Estimated by a model fitted to DFT

Within ML-predicted HSE06 hybrid DFT, the (Cuᵢ + Gaᵢ) complex in β-Ga₂O₃ (C2/m) (remark: shallow levels aren't counted) is found to have a (4+/2+) transition level above the valence band of 2.71 eV.
Within ML-HSE06 hybrid DFT, the (F_C + Sb_C) complex in 4H-SiC (remark: shallow levels aren't counted) is found to have a (4+/2+) transition level above the valence band of 0.27 eV.
The (Sn_Ga + Fᵢ) complex in wurtzite GaN was studied in ML-predicted HSE06 hybrid DFT (remark: shallow levels aren't counted), where its (2+/0) transition level above the valence band equals 0.12 eV.
Within ML-HSE06 hybrid DFT, La on Al's site next to interstitial O in wurtzite AlN (P63mc) (remark: shallow levels aren't counted) is found to have a (2+/1+) double donor level above the valence band of 0.24 eV.
Within ML-predicted HSE06 hybrid DFT, the (V_Ga + Naᵢ) complex in zinc blende GaAs (F-43m) (remark: shallow levels aren't counted) is found to have a (1-/2-) double acceptor level above the valence band of 0.15 eV.
Within ML-HSE06 hybrid DFT, the (As_Ge + F_Si) complex in zinc blende SiGe (alloy with ordered site occupancy) (remark: shallow levels aren't counted) is found to have a (1+/0) donor level above the valence band of 0.35 eV.
Within ML-estimated HSE06 hybrid DFT, interstitial F next to interstitial Si in diamond cubic Si (Fd-3m) (remark: shallow levels aren't counted) is found to have a (1+/1-) transition level above the valence band of 0.96 eV.
Ti on Hf's site next to interstitial Li in HfZrO4 (Pc) (an ordered alloy) was studied in estimated HSE06 hybrid DFT (remark: shallow levels aren't counted), where its (2+/1+) double donor level above the valence band equals 0.48 eV.